Machine-learning estimates, not calculations

We ran ML-estimated r²SCAN+rVV10 on NiAl(110) on TaN-ended Ta2N(−12−11) (ε-Fe2N structure) (remark: this method has passed no lab check, and failed one on pairs that react) and found that its work of separation is 3.43 J/m².
We ran ML-estimated r²SCAN+rVV10 on yttrium disilicide (001) (I4₁/amd) on top of V₆Si₅(010) (Ibam) and found that its work of separation is 3.2 J/m².
When tungsten carbide (11-20) (P-6m2) on top of magnesium(10-11) (P6₃/mmc) is calculated with ML-estimated r²SCAN+rVV10, the work of separation is 2.66 J/m².
We ran ML-estimated r²SCAN+rVV10 on the CuZn(110)/B-type pentoxide-type tantalum pentoxide (111) interface (remark: this method failed a lab check: a work of adhesion's change between two substrates) and found that its work of separation is 0.66 J/m².
We ran ML-estimated r²SCAN+rVV10 on magnesium fluoride (110) (P4₂/mnm) on top of platinum dioxide (010) (Pnnm) and found that its work of separation is 0.51 J/m².
When tantalum diboride (0001) (P6/mmm) on top of palladium(111) (Fm-3m) is calculated with ML-estimated r²SCAN+rVV10, the work of separation is 5.62 J/m².
We ran ML-estimated r²SCAN+rVV10 on gold(111) (Fm-3m) on top of protactinium(101) (I4/mmm) and found that its work of separation is 3.51 J/m².
We ran ML-estimated r²SCAN+rVV10 on Pnnm InS(101) on P-3m1 MgCl2(0001) and found that its work of separation is 0.24 J/m².
When platinum diselenide (0001) (P-3m1) on top of strontium zinc oxide (001) (Pnma) is calculated with ML-estimated r²SCAN+rVV10 (remark: this method failed a lab check: work of separation), the work of separation is 0.59 J/m².
We ran ML-estimated r²SCAN+rVV10 on aluminum(111) (Fm-3m) on top of ytterbium(111) (Fm-3m) and found that its work of separation is 2 J/m².
We ran ML-estimated r²SCAN+rVV10 on hafnium digermanide (010) (Cmcm) on top of aluminum(110) (Fm-3m) and found that its work of separation is 2.08 J/m².
When tungsten carbide (11-20) (P-6m2) on top of Hf₃Al₃C₅(0001) (P6₃/mmc) is calculated with ML-estimated r²SCAN+rVV10, the work of separation is 3.87 J/m².
We ran ML-estimated r²SCAN+rVV10 on the cerium(001)/thortveitite-type scandium disilicate (110) interface (remark: this method failed a lab check: a work of adhesion's change between two substrates) and found that its work of separation is 1.3 J/m².
We ran ML-estimated r²SCAN+rVV10 on the beryllium(0001)/fluorite-type nickel disilicide (111) interface (remark: this method has passed no lab check, and failed one on pairs that react) and found that its work of separation is 2.1 J/m².
We ran ML-estimated r²SCAN+rVV10 on tantalum(100) (Im-3m) on top of Ca₄P₂O(001) (I4/mmm) (remark: this method failed a lab check: work of separation) and found that its work of separation is 1.32 J/m².
We ran ML-estimated r²SCAN+rVV10 on Co₂MnGa(100) (Fm-3m) on top of mercuric iodide (001) (P4₂/nmc) (remark: this method failed a lab check: work of separation) and found that its work of separation is 1.3 J/m².
We ran ML-estimated r²SCAN+rVV10 on niobium phosphide (101) (I4₁md) on top of cadmium sulfide (100) (F-43m) (remark: this method failed a lab check: work of separation) and found that its work of separation is 2.41 J/m².
We ran ML-estimated r²SCAN+rVV10 on V₃B₂(201) (P4/mbm) on top of Sc₅Si₃(10-10) (P6₃/mcm) and found that its work of separation is 4.17 J/m².
When gold(100) (Fm-3m) on top of AlTi₄N₃(0001) (P6₃/mmc) is calculated with ML-estimated r²SCAN+rVV10, the work of separation is 4.44 J/m².
When Pnma SrNbO3(010) on Fm-3m Co2FeAl(100) is calculated with ML-estimated r²SCAN+rVV10, the work of separation is 4.1 J/m².
We ran ML-estimated r²SCAN+rVV10 on zirconium silicon sulfide (001) (P4/nmm) on top of Ba₂ZnSb₂(010) (Ibam) (remark: this method failed a lab check: work of separation) and found that its work of separation is 0.63 J/m².
We ran ML-estimated r²SCAN+rVV10 on Fm-3m Pt(100) on P42/nmc HfO2(100) (remark: this method failed a lab check: work of separation) and found that its work of separation is 1.53 J/m².
When barium orthovanadate (01-12) (R-3m) on top of AlGaAs₂(112) (P-4m2) [zincblende (110)] is calculated with ML-estimated r²SCAN+rVV10, the work of separation is 1.09 J/m².
When technetium(10-11) (P6₃/mmc) on top of hafnium silicate (110) (I4₁/amd) is calculated with ML-estimated r²SCAN+rVV10 (remark: this method failed a lab check: work of separation), the work of separation is 1.56 J/m².